Surrogate-model predictions

formula  symmetry  method  estimated band gap [eV]
In3SnF6  C2/c  ML-r²SCAN  0.98